formula	symmetry	system	functional	result
Yb6In23Si	Fm-3m	-	ML-r2SCAN	predicted VBM–CBM gap 0.00 eV
Cd(0001) on a LaOCl(001) substrate	-	-	ML-r2SCAN+rVV10 with HSE06 band edges	Schottky barrier height for electrons 1.41 eV
non-crystalline Si0.72La0.28O1.86	-	-	an ML model of a learned potential	density (d) 3.43 g/cc
kesterite Ag2ZnSnS4	-	-	ML-r2SCAN+rVV10	low-frequency dielectric constant 9.4
ScNiGa2 contact on β-Ga2O3(100)	-	-	ML-r2SCAN	interfacial energy -1.74 J m-2
Li4Ca8TiNbN12	Pnma	(100) surface	ML-r2SCAN	surface energy γ 0.99 J m-2
ZrNCl	R-3m	(0001) surface	an ML model of the study of adsorption in HSE06 (starting from r2SCAN+rVV10's structures)	hydrogen adsorption energy calculated with the HSE06 hybrid functional 1.98 eV
K(110) on a BaF2(111) substrate	-	-	ML-r2SCAN+rVV10 with HSE06 band edges	Schottky barrier height for electrons 1.37 eV